InTl3Cl6 (P4_2/m, tetragonal); ML-r2SCAN+rVV10; estimated least direct gap with spin-orbit coupling 3.17 eV
TiMgAg2Se4 (I-4, tetragonal); ML-hybrid DFT (HSE06); estimated least direct gap with spin-orbit coupling 2.23 eV
Re3Na2Se6 (C2/c, monoclinic); ML-DFT (r2SCAN); estimated least direct gap with spin-orbit coupling 1.46 eV
CsLiPtH2 (R3m); ML-hybrid DFT (HSE06); estimated least direct gap with spin-orbit coupling 2.94 eV
Cr2MoSe2S4 (P-6m2); ML-hybrid DFT (HSE06); estimated least direct gap with spin-orbit coupling 0.74 eV
Cr2SnO8 (C2/m, monoclinic); ML-hybrid DFT (HSE06); estimated least direct gap with spin-orbit coupling 3.47 eV
Sr2Re6Se11 (R-3c); ML-hybrid DFT (HSE06); estimated least direct gap with spin-orbit coupling 1.83 eV
Rb2PoBr6 (Fm-3m); ML-r2SCAN+rVV10; estimated least direct gap with spin-orbit coupling 2.09 eV
Cd2ZnSnCl8 (Cmmm); ML-hybrid DFT (HSE06); estimated least direct gap with spin-orbit coupling 3.73 eV
Bi2Au2RbCs3 (Pm, monoclinic); ML-r2SCAN+rVV10; estimated least direct gap with spin-orbit coupling 1.08 eV
W2YNaO8 (P-3m1, trigonal); ML-DFT (r2SCAN); estimated least direct gap with spin-orbit coupling 5.14 eV
Na6BrCl5 (C2/m, monoclinic); ML-hybrid DFT (HSE06); estimated least direct gap with spin-orbit coupling 6.18 eV
Cd2K2Te2S (C2/m, monoclinic); ML-hybrid DFT (HSE06); estimated least direct gap with spin-orbit coupling 2.19 eV
FrLi4NpCl9 (P-1); ML-r2SCAN+rVV10; estimated least direct gap with spin-orbit coupling 1.75 eV
Hg3Se2ClBr (C2/m); ML-r2SCAN+rVV10; estimated least direct gap with spin-orbit coupling 1.98 eV
ordered CuTe0.5S1.5 (P2_1/c, monoclinic); ML-r2SCAN+rVV10; estimated least direct gap with spin-orbit coupling 0.76 eV
Tl4P2O7 (P-3m1, trigonal); ML-hybrid DFT (HSE06); estimated least direct gap with spin-orbit coupling 3.71 eV
RhZnAgF6 (P-31c, trigonal); ML-DFT (r2SCAN); estimated least direct gap with spin-orbit coupling 2.08 eV
Cr2BiLiO8 (R3m, rhombohedral); ML-hybrid DFT (HSE06); estimated least direct gap with spin-orbit coupling 3.11 eV
double perovskite NbInCa2O6; ML-DFT (r2SCAN); estimated least direct gap with spin-orbit coupling 4.23 eV
TaC2H6TeCl5 (Cmc2_1, orthorhombic); ML-hybrid DFT (HSE06); estimated least direct gap with spin-orbit coupling 2.58 eV
CuLiNaAsS4 (I-4, tetragonal); ML-hybrid DFT (HSE06); estimated least direct gap with spin-orbit coupling 2.48 eV
CdBePbO4 (Imma, orthorhombic); ML-DFT (r2SCAN); estimated least direct gap with spin-orbit coupling 1.12 eV
Cr2LaLiO8 (I-4, tetragonal); ML-DFT (r2SCAN); estimated least direct gap with spin-orbit coupling 2.63 eV
VAg2Na4Cl8 (I4/mmm, tetragonal); ML-hybrid DFT (HSE06); estimated least direct gap with spin-orbit coupling 3.24 eV
PbSrTeO6 (P-31c); ML-hybrid DFT (HSE06); estimated least direct gap with spin-orbit coupling 3.55 eV
Zr5Tm5K5Te8Se12 (Cm, monoclinic); ML-hybrid DFT (HSE06) (remark: 4f levels left out); estimated least direct gap with spin-orbit coupling 1.35 eV
Rb6BrI5 (C2/m, monoclinic); ML-hybrid DFT (HSE06); estimated least direct gap with spin-orbit coupling 4.67 eV
Fe2Br3F (C2/m, monoclinic); ML-r2SCAN+rVV10; estimated least direct gap with spin-orbit coupling 1.64 eV
Be3TmSrSi4N9 (C2, monoclinic); ML-GW (G0W0@r2SCAN) (remark: 4f levels left out); estimated least direct gap with spin-orbit coupling 5.55 eV
Rb2Cd3Br8 (I4/mmm); ML-hybrid DFT (HSE06); estimated least direct gap with spin-orbit coupling 3.69 eV
WSO4 (P2_12_12_1, orthorhombic); ML-r2SCAN+rVV10; estimated least direct gap with spin-orbit coupling 1.48 eV